Neural-network predictions for materials that may not exist (not simulated directly):

Compound  Space group  Functional  Rms Fermi velocity [×10⁵ m/s]
MnCo2P3O3  No. 65  ML-r2SCAN  3.72
EuNb6Te4Se  No. 115  ML-r2SCAN+rVV10  2.49
BaMgAg4Zn2  No. 166  ML-r2SCAN  7.71
Sc2Zn4Ga2Si2Ir5  P63mc  ML-r2SCAN  4.34
BeNbPd6Pt6  No. 65  ML-r2SCAN  3.45
Zr7Si3Bi2P3  No. 64  ML-r2SCAN  3.58
Sc6In5B  No. 65  ML-r2SCAN  3.40
Ti5NiPt6  Immm  ML-r2SCAN  2.77